## Rh3Ir2Pd4 in C2/m, #12
ML-r2SCAN meta-GGA results
reflectance (λ = 450 nm): 74.6 %

## CaSc9Zn2 in I41/amd, #141
ML-r2SCAN meta-GGA results
reflectance (λ = 450 nm): 48.4 %

## TlSr4Bi3O12 in C2/m
ML-r2SCAN meta-GGA results
reflectance (λ = 450 nm): 16.3 %

## LiCa11Mg3Pt24 in C2, #5
ML-r2SCAN meta-GGA results
reflectance (λ = 450 nm): 53.2 %

## Ag2SbTe3 in Immm, #71
ML-r2SCAN+rVV10 results
reflectance (λ = 450 nm): 63.0 %

## La7YAl12Zn20 in Cm
ML-r2SCAN meta-GGA results
reflectance (λ = 450 nm): 61.8 %

## V2ZnSi3 in P4/mmm, #123
ML-r2SCAN meta-GGA results
reflectance (λ = 450 nm): 46.1 %

## Ti2AgGa3 in Imm2, #44
ML-r2SCAN meta-GGA results
reflectance (λ = 450 nm): 45.3 %

## La4CoInSn in P-3m1, #164
ML-r2SCAN meta-GGA results
reflectance (λ = 450 nm): 49.0 %

## Ni12F2Si7 in P-6, #174
ML-r2SCAN meta-GGA results
reflectance (λ = 450 nm): 45.8 %

## Nb2AlFe10Au2 in I4/mmm, #139
ML-r2SCAN meta-GGA results
reflectance (λ = 450 nm): 55.3 %

## La6Cu5 in Immm, #71
ML-r2SCAN meta-GGA results
reflectance (λ = 450 nm): 48.5 %